formula & symmetry & system & theory & remark & result \\
\hline
Na3Li2ReO6 & C2/m & (20-1) surface, from the bulk band edges & ML-r2SCAN & - & ionization potential (IP) 4.77 eV \\
amorphous Sr15Se78Te7 & - & - & ML-r²SCAN+rVV10 & a learned potential made the glass & formation energy per atom (E$_{form}$) -0.30 eV atom⁻¹ \\
Ba$_{0.5}$Sr$_{0.5}$ZrO$_3$–BaSnO$_3$ heterointerface grown on Sr$_{0.5}$Ca$_{0.5}$Hf$_{0.25}$Sn$_{0.75}$O$_3$(001) & - & - & an ML model of a dielectric-dependent hybrid + spin-orbit coupling & this method failed a lab check & barrier height for electrons going from the first layer to the second layer -2.21 eV \\
diamond(111) covered by Sr & - & - & ML-r2SCAN & - & interfacial energy per unit area (γ$_{int}$) 3.20 J/m2 \\
Sn$_3$PtLa$_3$ & C2/m, No. 12 & - & ML-HSE06 & - & estimated band gap 0.00 eV \\
trigonal Si$_3$N$_4$(10-10)/4H SiC(11-20) stack & - & - & ML-r²SCAN+rVV10 with HSE06 band edges & - & barrier height for holes going from the film to the substrate -0.70 eV \\
Al$_2$Sr$_2$O$_5$ & C2/m, No. 12 & - & ML-r2SCAN & - & electronic dielectric constant 3.00 \\
Zn$_5$VTi$_4$ & Pmmm, No. 47 & - & ML-r2SCAN & - & Drude plasma frequency 2.74 eV \\
Mn2TeSe3 & Pm & - & ML-HSE06 & - & estimated band gap 0.00 eV \\
In$_{0.1875}$Al$_{0.375}$Ga$_{0.4375}$As–In$_{0.375}$Al$_{0.625}$As$_{0.125}$P$_{0.875}$ heterointerface grown on GaAs(110) & - & - & ML-HSE06 + spin-orbit coupling & this method failed a lab check & barrier height for holes going from the first layer to the second layer 0.63 eV \\
H$_{32}$C$_{24}$SN$_3$O$_6$ & Pna2$_1$, No. 33 & - & ML-r²SCAN+rVV10 & - & estimated band gap 1.78 eV \\
Ti2TaNbO8 & P1 & - & ML-r²SCAN+U & - & electron effective mass 3.0 m0 \\
(102)-oriented Te$_2$O$_5$ surface & P2$_1$, No. 4 & from the bulk band edges & ML-HSE06 & - & ionization potential (IP) 8.31 eV \\
InGaP$_2$(001) covered by ScAu & - & - & ML-r2SCAN & - & interfacial energy per unit area (γ$_{int}$) -0.32 J/m2 \\
Ge$_{0.875}$Sn$_{0.125}$–In$_{0.5625}$Ga$_{0.4375}$As$_{0.25}$P$_{0.75}$ heterointerface grown on Si(001) & - & - & ML-HSE06 + spin-orbit coupling & this method failed a lab check & barrier height for electrons going from the first layer to the second layer 0.05 eV \\
(010)-oriented SnPt$_{31}$S$_{32}$ surface & Imm2, No. 44 & from the bulk band edges & ML-r²SCAN+rVV10 & - & ionization potential (IP) 5.73 eV \\
P-3m1 Ge2Sb2Te5(0001) on R-3 Te4O9(0001) & - & - & ML-r²SCAN+rVV10 with HSE06 band edges & - & barrier height for holes going from the film to the substrate 2.79 eV \\
AlHTe & Pnnm, No. 58 & - & ML-r²SCAN+rVV10 & - & bulk modulus B 19.7 GPa \\
CuAu3Ga2Zn2In8 & P2 & - & ML-HSE06 & - & estimated band gap 0.00 eV \\
Fe$_8$Mn$_3$Ta$_7$Ca$_7$O$_{43}$ & P2, No. 3 & - & ML-r²SCAN+U & - & bulk modulus B 166 GPa \\
Y$_2$TlK$_3$O$_6$ & C2/m, No. 12 & Tl on the Y site (Tl$_{\mathrm{Y}}$) & ML-HSE06 & further charges may be stable & trap level E$_t$ − E$_v$ (+1/0) 0.57 eV \\
Sr3PN & P63/mmc & - & ML-r²SCAN+rVV10 & - & hole effective mass m$_h$* 0.47 m0 \\
Al(111) bonded to MoC(10−10) & - & - & ML-r²SCAN+rVV10 & this method failed a lab check & interface separation energy 3.57 J/m2 \\
AlSb/Zn0.4375Cd0.3125Mg0.25Se0.5625Te0.4375 on InP(001) & - & - & ML-HSE06 + spin-orbit coupling & this method failed a lab check & barrier height for electrons going from the first layer to the second layer -0.36 eV \\